Approximate values from a learned model for known or invented materials (not first-principles results):

Task: estimate the ML-r2SCAN with HSE06 band edges result for Ni5Ga3 on Ge(110) (remark: this method failed a lab check).
Answer: p-type Schottky barrier 0.13 eV

Task: estimate the ML-r2SCAN with spin–orbit coupling result for K2Rb5ZnInAs4 in I4/mmm.
Answer: CB spin-splitting coefficient α 0.0000 eV Å

Task: estimate the ML-DFT (r2SCAN) result for CsNaAl2O(AsO4)2 in Pnma.
Answer: energy difference between the first and second conduction bands 0.58 eV

Q: What does ML-r2SCAN+rVV10 shifted to the HSE06 gap give for trigonal BaEu2I6 (barium europium iodide) in P-31m, #162?
A: The threshold energy for direct absorption of 10 per micrometer is 4.47 eV.